# Output of a DFT surrogate for materials that may not exist (not first-principles results)

ML-r2SCAN run on amorphous Ta72Ti21Nb7 oxide (remark: a learned potential made the glass) finished: static dielectric constant = 21
ML-r2SCAN with HSE06 band edges run on Cs13Mo4CBr6N11 (R3), interstitial N, in the growth that favours it most (remark: further charges may be stable) finished: formation energy with Fermi level in mid gap = 2.5 eV
ML-PBEsol run on Er2OsCd (P4/mmm, No. 123) finished: phonon-limited resistivity at 300 K = 15 μΩ cm
ML-DD-RSH-CAM run on Y4C7 (P2_1/c, No. 14), point defect As_C (remark: further charges may be stable) finished: transition level above valence band (+1/0) = 0.7 eV
ML-r2SCAN run on Lu2C (P4_2/mnm, No. 136), (701) surface plane finished: surface energy = 1.4 J/m2
ML-r2SCAN with HSE06's shift run on amorphous tantalum aluminum oxynitride (Al/(Ta+Al) = 0.07, N/(N+O) = 0.3) (remark: a learned potential made the glass; this method failed a lab check) finished: predicted Tauc gap = 3.5 eV
ML-r2SCAN with HSE06 band edges run on SrSnF6 (Fm-3m, No. 225), point defect Al_Sn (remark: further charges may be stable) finished: transition level above valence band (0/-1) = 3.6 eV
ML-HSE06 run on ZrClOF5 (P21/c) finished: electronic permittivity = 2.4
ML-r2SCAN+rVV10 run on a-Bi0.48Si0.3B0.12La0.1O1.65 (remark: a learned potential made the glass) finished: Young's modulus = 54 GPa
ML-HSE06 run on TiAg2S (Cmcm) finished: predicted band gap = 0.0 eV
ML-r2SCAN+rVV10 run on LiSr2AgB2S6 (P2_1/c, No. 14) finished: predicted band gap = 2.6 eV
ML-r2SCAN run on MnNH·NH3 (P2_1/c, No. 14), (100) surface plane finished: ionization energy = 3.1 eV
ML-r2SCAN+rVV10 with HSE06 band edges run on Cu15Si4 (110)/CaHBr (001) interface (remark: this method failed a lab check) finished: electron barrier = 1.3 eV
ML-r2SCAN+U+rVV10 run on LaFeH4P4O14 (P-1) finished: hole mass = 14 m_e
ML-r2SCAN run on Ge impurity in Cu at T = 900 K finished: free energy of segregation to grain boundaries = -0.4 eV
an ML model of a learned potential run on amorphous silicon scandium aluminum oxynitride (Sc/(Si+Sc+Al) = 0.09, Al/(Si+Sc+Al) = 0.05, N/(N+O) = 0.4) finished: density = 2.7 g/cm³
ML-r2SCAN run on silver niobate (P-1, No. 2), (100) surface plane finished: ionization energy = 6.1 eV
ML-r2SCAN run on magnesium tin nitride (P-4m2, No. 115), (112) surface plane finished: surface energy = 2.0 J/m2
ML-r2SCAN run on BaCaMg (Imma, No. 74), (011) surface plane finished: adsorption energy of C by r2SCAN = 2.6 eV
ML-r2SCAN run on BaSrZr2O6 (Cmmm, No. 65) finished: static dielectric constant = 54
ML-HSE06 run on SrBi4ZnO12 (P21/m), (001) surface, from the bulk band edges finished: ionization energy = 8.2 eV
ML-r2SCAN with HSE06 band edges run on Ga7AlSb8 (F-43m, No. 216), point defect Sb_Al (remark: further charges may be stable) finished: transition level above valence band (0/-1) = 1.2 eV
ML-r2SCAN+rVV10 run on Ni2SnSe2 (I4/mmm, No. 139) finished: shear modulus = 27 GPa
ML-r2SCAN+rVV10 run on Pr17Dy6YO36 (P1, No. 1) finished: static dielectric constant = 14